Wherever a method is named below, the value is a machine-learned estimate of what it would give, not a calculation or measurement. Some random noise has been added.

The surrogate HSE06 data give the pair binding energy for the Sc-on-W substitution directly beside an interstitial O atom in bulk 2H-WSe2 (remark: all defects neutral) as about 0.7 eV.
The surrogate HSE06 number for the pairing energy (isolated neutral defects minus neutral pair, positive if bound) of an interstitial Zn atom adjacent to a single Br atom replacing As in AlAs is about -0.33 eV.
Method: surrogate HSE06; property: defect-defect binding energy; structure: the 1NN complex of interstitial Na with a single H atom replacing O in In2O3 (remark: all defects neutral); value: 0.42 eV.
Property: defect-defect binding energy; system: Cl on the S sublattice paired with Ti occupying one W site at nearest-neighbour distance in bulk 2H-WS2 (remark: all defects neutral); surrogate HSE06 value: about 1.7 eV.
We consider C on the O sublattice and In substituting for Ge on neighbouring sites in quartz-type GeO2, for which the surrogate HSE06 neutral-pair binding energy is 2.8 eV.
If surrogate HSE06 is used for Zr substituting for Zn next to an extra Zr atom between lattice sites in zinc-blende ZnS, the resulting defect-pair binding energy (all species neutral, positive for attraction) is 1.0 eV.
Note that the surrogate HSE06 neutral complex binding energy for a pair of adjacent defects in AlN comprising a single Pt interstitial and the Cr interstitial is 2.46 eV.
We report the surrogate HSE06 pair binding energy (energy of the isolated neutral defects minus that of the neutral pair) for substitutional S on the As site paired with Hf at an interstitial site at nearest-neighbour distance in In0.5Ga0.5As, with In and Ga in alternate (001) planes (the real alloy is mostly random) as 0.1 eV.
The surrogate HSE06 neutral binding energy (referenced to the two isolated neutral defects, positive if pairing is favoured) for one C atom in an interstitial position and an extra Au atom between lattice sites on neighbouring sites in quartz-type GeO2 is 1.36 eV.
Within surrogate HSE06, the binding energy (energy released when two neutral defects form a neutral pair) for an extra Nb atom between lattice sites paired with one Zn atom in place of a host Si atom at nearest-neighbour distance in ZrSiO4 comes to about 8.3 eV.
The surrogate HSE06 prediction for the binding energy (separated minus paired, all defects neutral) of B occupying one Ge site and Co on the Ge sublattice in adjacent positions in the GeO2 (P42/mnm) lattice is about 1.0 eV.
If you need the defect-defect binding energy for the 1NN complex of P substituting for O with an interstitial Cr atom in monoclinic ZrO2 (remark: all defects neutral), surrogate HSE06 gives about 3.0 eV.
For the defect-defect binding energy for the C_Se substitutional defect as a nearest neighbour of C occupying one Se site in zinc-blende ZnSe (remark: all defects neutral), the surrogate HSE06 value is 0.19 eV.
For a defect pair in InGaZnO4 (P2/m) with a single Li atom replacing In next to the Li interstitial, the complex binding energy (sum of the two neutral formation energies minus that of the neutral pair) at the surrogate HSE06 level of theory is 4.02 eV.
The predicted binding energy (separated minus paired, all defects neutral) for a complex of one C atom in place of a host O atom and As at a site normally held by O at nearest-neighbour separation in Sc2O3 (Ia-3), using surrogate HSE06, is 2.5 eV.
Result for an extra Zn atom between lattice sites immediately neighbouring an interstitial Al atom in bulk 2H-WSe2, surrogate HSE06 level, association energy (energy released on pairing, with all species neutral): 1.0 eV.
